These calculated values have been blurred a little, so none is exact

According to approximate HSE06, a La atom occupying a Hf site beside Ga in place of one Hf atom in HfZrO4 in Pc (an ordered alloy) (remark: the host may rearrange around Ga_Hf–La_Hf(0)) has a binding energy of the pair in charge state 0 of 1.39 eV.